Surrogate-model predictions

According to surrogate HSE06, the Cd_Si-V_Si pair in zircon-type ZrSiO4 (remark: shallow levels aren't counted) has a +1/0 level relative to the VBM of 0.54 eV. At the surrogate r2SCAN level, the -1 state of As_i in GaP (zinc-blende) shows a long-range migration barrier of 0.82 eV. At the surrogate HSE06 level, P on the O sublattice with substitutional Hf on the Al site as its nearest neighbour in θ-Al2O3 (space group C2/m) (remark: shallow levels aren't counted) shows a transition level above valence band (+2/+1) of 1.95 eV. At the ML-HSE06 level, a complex of a Ga atom occupying a B site and Sn on the B site in bulk hexagonal BN shows a binding energy (positive if they attract) (Fermi level at the conduction band's bottom) of -0.3 eV. At the estimated HSE06 level, the 1NN complex of substitutional Ga on the P site with one Ni atom in an interstitial position in zinc-blende InP shows a binding energy when E_F lies at the valence band's top of 0.09 eV. At the ML-HSE06 level, a vacant Te site as a nearest neighbour of C substituting for Te in sphalerite ZnTe shows a binding energy with pair and constituents neutral of 2.75 eV. According to ML-estimated HSE06, substitutional cadmium on the germanium sublattice next to an antimony atom occupying a germanium site in α-Ge has a binding energy for Cd_Ge(-2) + Sb_Ge(+1) → Cd_Ge–Sb_Ge(-1) of 0.76 eV. According to surrogate HSE06, a chlorine atom at an interstitial site beside nitrogen at an oxygen site in rutile SnO2 has a charge-conserving binding energy for N_O(0) + Cl_i(+2) → N_O–Cl_i(+2) of 0.86 eV.